About these data: all values are estimated by a machine-learned model of the named method and are neither calculated nor measured. Some random noise has been added.

For the Mn_i defect bound to the TeV cluster in α-Ge, ML-predicted hybrid DFT (HSE06) gives the neutral-interstitial binding energy as 3.1 eV.
Estimated sequential binding energy (energy with which the preformed neutral cluster holds one further neutral interstitial) for the defect in diamond cubic Si (Fd-3m) made by adding F at an interstitial site to the vacancy-centred S4V cluster (ML-predicted hybrid DFT (HSE06)): 1.62 eV.
Note that the ML-predicted hybrid DFT (HSE06) capture energy (drop in energy on adding one neutral interstitial to the neutral cluster) for the Sc_i defect added to a dopant-vacancy complex of composition GeV in Si is about 3.5 eV.
The value we adopt for the ML-predicted hybrid DFT (HSE06) binding energy E_b (neutral pair from neutral constituents, > 0 is attractive) of a Mn_Si-Zrᵢ pair in elemental silicon is about 1.8 eV.
Applied to Zr on Ge's site next to interstitial Au in diamond-cubic Ge (Fd-3m), ML-predicted hybrid DFT (HSE06) gives the complex binding energy for neutral defects (> 0 is attractive) as 2.4 eV.
